Estimated by a model fitted to DFT

At the surrogate HSE06 hybrid DFT level, the Si_Hf-Li_i associate in ferroelectric orthorhombic HfO2 shows a binding energy (positive if they attract) (Si_Hf(0) + Li_i(+1) → Si_Hf–Li_i(+1)) of 0.9 eV.